Machine-learning estimates, not calculations

the fluorite-type PtIn2(110)/D03 LaMg3(110) interface was studied in ML-estimated r²SCAN+rVV10, where its work of separation equals 2.1 J/m2. the fcc Cu(111)/orthorhombic CaBr2(100) interface was studied in ML-estimated r²SCAN+rVV10 (remark: this method failed a lab check: work of separation), where its work of separation equals 0.4 J/m2. Within ML-estimated r²SCAN+rVV10, the cubic RuAl(110)/L12 VRh3(110) interface is found to have a work of separation of 4.5 J/m2. the TiO2(001) (anatase type)/Pd(001) interface was studied in ML-estimated r²SCAN+rVV10 (remark: this method failed a lab check: a work of adhesion's change between two substrates), where its work of separation equals 1.4 J/m2.